Surrogate-model predictions

Calculations on AuZn(100) grown on KTaO₃(100) with ML-estimated r2SCAN+rVV10 (remark: this method failed a lab check: work of separation) yield a W_sep of 0.54 J m-2.
With ML-estimated r2SCAN+rVV10, we obtain for MoSi₂(001) grown on Bi₂Ir₂O₇(100) a W_sep of 2.29 J m-2.